Estimated by a model fitted to DFT

ferroelectric orthorhombic hafnium oxide, Si incorporated on the O sublattice next to Y incorporated on the Hf sublattice by ML-estimated HSE -> binding energy (positive if they attract) (between neutral defects) 2.74 eV